Estimates for ideal, clean interfaces

According to surrogate r2SCAN+rVV10, a kesterite Cu2ZnSnS4(100)/hexagonal ZnO(11-20) junction has a work of separation of 1 J/m².
According to surrogate r2SCAN+rVV10, a rhombohedral As(0001)/trigonal SrMg2Sb2(0001) junction (remark: this method failed a lab check: work of separation) has a work of separation of 0.48 J/m².
According to surrogate r2SCAN+rVV10, a cubic SrHg(100)/hexagonal TaB2(10-11) junction has a work of separation of 1.87 J/m².
According to surrogate r2SCAN+rVV10, a monoclinic Ni3Sn4(100)/orthorhombic BaNb2O6(010) junction (remark: this method failed a lab check: work of separation) has a work of separation of 1.02 J/m².
According to surrogate r2SCAN+rVV10, P213 CoSi(110) on P63/mmc Tc(10-10) has a work of separation of 4.31 J/m².
At the surrogate r2SCAN+rVV10 level, a CrB-type TaB(010)/tetragonal BAsO4(100) junction (remark: this method failed a lab check: work of separation) shows a work of separation of 3.63 J/m².
At the surrogate r2SCAN+rVV10 level, a tetragonal ZrH2(101)/tetragonal Nb5Te4(110) junction shows a work of separation of 1.05 J/m².
At the surrogate r2SCAN+rVV10 level, CuAu(101)/W-ended WC(0001) (remark: this method has passed no lab check, and failed one on pairs that react) shows a work of separation of 3.92 J/m².